Estimated by a model fitted to DFT

cubic zinc sulfide in F-43m, #216, diffusion of Zn-site W via Zn vacancies, zinc-blende, q = 0
functional: ML-estimated DFT-r2SCAN
migration barrier: 2.02 eV

tetragonal strontium titanate in I4/mcm, #140, diffusion of O-site As via O vacancies, tetragonal, q = +1
functional: ML-predicted DFT-r2SCAN
migration barrier: 1.37 eV

ZrO2 in P21/c, Ca migration by the vacancy mechanism, monoclinic, on Zr's site, paired with a vacancy of Zr, charge -6
functional: ML-estimated DFT-r2SCAN
migration barrier: 2.57 eV

tetragonal tin monoxide in P4/nmm, #129, interstitial Te (Te_i) diffusion, tetragonal, q = +1
functional: ML-DFT-r2SCAN
migration barrier: 0.71 eV

cubic yttrium oxide in Ia-3, #206, interstitial Cl (Cl_i) diffusion, bixbyite, q = +1
functional: surrogate DFT-HSE06
migration barrier: 1.77 eV

cubic silicon carbide in F-43m, #216, diffusion of Si-site Lu via Si vacancies, 3C, q = -1
functional: estimated DFT-r2SCAN
migration barrier: 4.53 eV

monoclinic alumina in C2/m, #12, interstitial Co (Co_i) diffusion, θ-phase, q = +3
functional: ML-DFT-r2SCAN
migration barrier: 1.48 eV

cubic silicon in Fd-3m, #227, interstitial Cl (Cl_i) diffusion, diamond-cubic, q = -1
functional: estimated DFT-HSE06
migration barrier: 1.29 eV

cubic YAG in Ia-3d, #230, interstitial Be (Be_i) diffusion, garnet, q = +2
functional: ML-estimated DFT-r2SCAN
migration barrier: 0.89 eV

orthorhombic nickel monosilicide in Pnma, #62, diffusion of Si-site F via Si vacancies, orthorhombic
functional: ML-estimated DFT-r2SCAN
migration barrier: 1.54 eV

tetragonal titanium dioxide in I41/amd, #141, diffusion of Ti-site Mn via Ti vacancies, anatase, q = -4
functional: estimated DFT-r2SCAN
migration barrier: 2.28 eV

cubic zinc telluride in F-43m, #216, interstitial Mn (Mn_i) diffusion, zinc-blende, q = +1
functional: ML-DFT-r2SCAN
migration barrier: 0.46 eV

monoclinic gallium oxide in C2/m, #12, interstitial W (W_i) diffusion, β-phase, q = +2
functional: ML-DFT-r2SCAN
migration barrier: 1.26 eV

cubic indium oxide in Ia-3, #206, diffusion of In-site Ba via In vacancies, bixbyite, q = -4
functional: ML-predicted DFT-r2SCAN
migration barrier: 2.45 eV

Si3N4 in P63/m, C migration by the vacancy mechanism, β-phase, on N's site, paired with a vacancy of N, charge 0
functional: estimated DFT-r2SCAN
migration barrier: 5.12 eV

cubic boron nitride in F-43m, #216, interstitial Be (Be_i) diffusion, zinc-blende, q = +2
functional: ML-estimated DFT-r2SCAN
migration barrier: 1.46 eV

rhombohedral lanthanum aluminate in R-3c, #167, interstitial Fe (Fe_i) diffusion, rhombohedral, q = 0
functional: ML-DFT-r2SCAN
migration barrier: 1.13 eV

tetragonal zirconium silicate in I41/amd, #141, interstitial N (N_i) diffusion, zircon-type, q = -1
functional: ML-DFT-r2SCAN
migration barrier: 1.21 eV

cubic gallium antimonide in F-43m, #216, diffusion of Ga-site Ti via Ga vacancies, zinc-blende, q = +1
functional: ML-DFT-r2SCAN
migration barrier: 1.78 eV

cubic zinc selenide in F-43m, #216, interstitial Re (Re_i) diffusion, zinc-blende, q = +1
functional: ML-predicted DFT-HSE06
migration barrier: 1.16 eV

GaP in F-43m, vanadium migration by the interstitial mechanism, zinc-blende, charge +2
functional: surrogate DFT-r2SCAN
migration barrier: 1.51 eV

monoclinic hafnium oxide in P21/c, #14, diffusion of O-site C via O vacancies, monoclinic, q = +2
functional: ML-DFT-HSE06
migration barrier: 2.48 eV

cubic titanium carbide in Fm-3m, #225, diffusion of C-site Ta via C vacancies, rock-salt
functional: ML-predicted DFT-r2SCAN
migration barrier: 5.13 eV

hexagonal beryllium oxide in P63mc, #186, diffusion of O-site C via O vacancies, wurtzite, q = 0
functional: estimated DFT-HSE06
migration barrier: 3.17 eV